Learned estimates of DFT results for real and hypothetical materials (not simulated directly).

[ML-r²SCAN] glassy tungsten-copper-silicon-carbon (22 at.% W, 19 at.% Cu, 9 at.% Si and 50 at.% C) (remark: a learned potential made the glass; the modulus is about 15% above a fully relaxed glass's): Young's modulus = 157 GPa